Neural-network predictions (not calculations):

Task: estimate the ML-HSE06 result for RbYO₂ (C2/c, No. 15).
Answer: optical permittivity ε_opt 3.22

Task: estimate the ML-r2SCAN+rVV10 result for amorphous Ge₀.₄₃Se₀.₂₅Te₀.₁₉In₀.₁₃ (remark: a learned potential made the glass).
Answer: ΔE_form -0.10 eV atom⁻¹

Task: estimate the ML-HSE06 result for a substitutional tin impurity at the bismuth site in LaMg₃Bi₃ (R-3, No. 148) (remark: further charges may be stable).
Answer: (+/0) CTL above the VBM 0.01 eV

Task: estimate the ML-HSE06 result for Na₂Ti₄O₉ (C2/m, No. 12) (remark: without LO-TO splitting).
Answer: highest optical phonon frequency at Γ 969 1/cm